## Al5Y6Te7 (space group #25)
ML-r²SCAN+rVV10 results
shear modulus: 40 GPa

## Mo4TaSe8 (space group #216), (100) facet
an ML model of the study of adsorption in HSE06+D4 (starting from r²SCAN's structures) results
adsorption energy of H by HSE06+D4: 0.1 eV

## Au(111)/NbB(111) (CrB type)
ML-r²SCAN+rVV10 results
remark: this method failed a lab check
work of separation: 3.0 J/m²

## Sc4C3 (space group #220)
ML-DD-r²SCANH results
predicted band gap: 0.9 eV

## Al0.6Sr0.4O1.3/4H-SiC gate stack
ML-r²SCAN with hybrid band edges results
remark: a learned potential made the glass; this method failed a lab check
electron barrier: 0.7 eV

## PtCo3MnY3 (space group #63)
ML-PBEsol + spin-orbit coupling results
resistivity at 300 K: 86 μΩ cm

## Ca2MnP2 (space group C2/c)
ML-DFT (r2SCAN) results
shear modulus: 35 GPa

## Cd(0001) on YOF(0001) (rhombohedral oxyfluoride structure)
ML-r²SCAN+rVV10 results
remark: this method failed a lab check
work of separation: 0.4 J/m²